A fitted model's guesses for known or invented materials (not calculations).

| crystal | theory | remark | work of separation [J/m²] |
|---|---|---|---|
| I4/mmm WSi2(001) on F-43m ZnSe(111)A | ML-r2SCAN+rVV10 | this method failed a lab check | 1.17 |
| BP(110) (F-43m) grown on WSe2(0001) (P6_3/mmc) | ML-r2SCAN+rVV10 | this method failed a lab check | 0.30 |
| NdS(100) (Fm-3m) grown on Ba3SnO(100) (Pm-3m), lattice match 2 | ML-r2SCAN+rVV10 | this method failed a lab check | 0.88 |
| Ca2Si(001) (Pnma) grown on LaAlO3(110) (Pm-3m) | ML-r2SCAN+rVV10 | this method failed a lab check | 1.24 |
| NbN(10-12) (P-6m2) grown on TaP(001) (I4_1md) | ML-r2SCAN+rVV10 | this method failed a lab check | 4.86 |
| GeSe(001) (Pnma) grown on CdS(10-10) (P6_3mc) | ML-r2SCAN+rVV10 | this method failed a lab check | 0.40 |
| Pm-3m VRh3(110) on Imma Zn2SnO4(010) [spinel (110)] | ML-r2SCAN+rVV10 | this method failed a lab check | 3.38 |
| Pd7Se4(100) (P2_12_12) grown on TiGe2(010) (Fddd) | ML-r2SCAN+rVV10 | this method failed a lab check | 2.57 |